These calculated values have been blurred a little, so none is exact

We ran approximate HSE06 on a vacancy left by a missing O atom directly beside Nb at a site normally held by Hf in monoclinic HfO2 and found that its thermodynamic +2/+1 level above the valence band is 3.29 eV.